amorphous P77Ca23 oxynitride with 45% N by ML-r²SCAN with HSE06's shift (remark: a learned potential made the glass; this method failed a lab check) → estimated E_Tauc 5.6 eV
amorphous Si74Al15Ni11 oxynitride with 66% N by ML-r²SCAN with HSE06's shift (remark: a learned potential made the glass; this method failed a lab check) → estimated E_Tauc 4.0 eV
non-crystalline Si0.59Ta0.22Al0.19O2.015 by ML-r²SCAN with HSE06's shift (remark: a learned potential made the glass; this method failed a lab check) → estimated E_Tauc 5.2 eV
non-crystalline B0.66Ba0.34O1.33 by ML-r²SCAN with HSE06's shift (remark: a learned potential made the glass; this method failed a lab check) → estimated E_Tauc 6.2 eV
amorphous Hf64Sc28Al8 oxynitride with 28% N by ML-r²SCAN with HSE06's shift (remark: a learned potential made the glass; this method failed a lab check) → estimated E_Tauc 3.7 eV
non-crystalline Al0.35Ti0.35Si0.2P0.1O1.875 by ML-r²SCAN with HSE06's shift (remark: a learned potential made the glass; this method failed a lab check) → estimated E_Tauc 4.4 eV
non-crystalline Ti0.5Ga0.43B0.07O1.75 by ML-r²SCAN with HSE06's shift (remark: a learned potential made the glass; this method failed a lab check) → estimated E_Tauc 4.2 eV
non-crystalline TaSiOxNy (Ta:Si = 93:7, O:N = 68:32) by ML-r²SCAN with HSE06's shift (remark: a learned potential made the glass; this method failed a lab check) → estimated E_Tauc 3.5 eV